# Estimates from a network trained on simulations for real and hypothetical materials (not calculations)

* BaPS in #62, calculated at 300 K: ML-r2SCAN+rVV10 constant-volume heat capacity 1.38 MJ/(m³ K)